# A fitted model's guesses for known or invented materials (not first-principles results)

Pt(111) on NbB(111) (CrB structure) by ML-r2SCAN+rVV10 (remark: this method failed a lab check) → interface separation energy 4.84 J/m^2
W(110) on a SnO2(100) (rutile type) substrate by ML-r2SCAN+rVV10 (remark: this method failed a lab check) → interface separation energy 3.65 J/m^2
Cr(110) on SnO2(101) (rutile structure) by ML-r2SCAN+rVV10 (remark: this method failed a lab check) → interface separation energy 3.72 J/m^2
CuZn(110) on a KCl(110) (rock salt type) substrate by ML-r2SCAN+rVV10 (remark: this method failed a lab check) → interface separation energy 0.35 J/m^2
Pt3Sn(111) on a HfO2(100) (polar orthorhombic hafnia structure) substrate by ML-r2SCAN+rVV10 (remark: this method failed a lab check) → interface separation energy 1.02 J/m^2
Rh(111) on Si-ended CoSi(111) (FeSi structure) by ML-r2SCAN+rVV10 (remark: this method failed a lab check) → interface separation energy 4.32 J/m^2
Fe(110) on a ZrSi2(001) (C49 type) substrate by ML-r2SCAN+rVV10 (remark: this method failed a lab check) → interface separation energy 3.77 J/m^2
Sn(100) on a Si-terminated La2SiO5(010) (X1 oxyorthosilicate type) substrate by ML-r2SCAN+rVV10 (remark: this method failed a lab check) → interface separation energy 0.54 J/m^2